Q: What does ML-r²SCAN+rVV10 with HSE06 band edges give for CaSe(100) on NaI(100)?
A: The valence band lineup (CaSe measured from NaI) is 1.07 eV.

Task: estimate the ML-HSE06 result for RbInAl2I8 (space group P-3).
Answer: predicted energy gap 3.77 eV

Task: estimate the ML model of a dielectric-dependent hybrid + SOC result for Sr0.5Ca0.5TiO3/KNb0.5Sb0.5O3 on a (001) BiAl0.75Ga0.25O3 substrate (remark: this method failed a lab check).
Answer: conduction band lineup (KNb0.5Sb0.5O3 measured from Sr0.5Ca0.5TiO3) 0.63 eV

Q: What does ML-r2SCAN give for the (010) surface plane of Pr2La (space group Pmmn)?
A: The electron work function is 2.88 eV.

Task: estimate the ML-r²SCAN+rVV10 result for ZnH2C4O4 (space group C2/c).
Answer: rigidity modulus 9.6 GPa

Task: estimate the ML-r²SCAN+rVV10 result for 1L GaS/Sn(101).
Answer: unrelaxed work of adhesion 0.27 J m⁻²

Q: What does ML-r2SCAN give for lanthanum tungsten nitride (space group C2/c)?
A: The me* is 1.94 m0.

Q: What does an ML model of a dielectric-dependent hybrid + SOC give for β-Al0.5In0.25Ga1.25O3/β-Al0.75In0.25GaO3 on a (010) β-Ga2O3 substrate (remark: this method failed a lab check)?
A: The valence band lineup (β-Al0.5In0.25Ga1.25O3 measured from β-Al0.75In0.25GaO3) is 0.08 eV.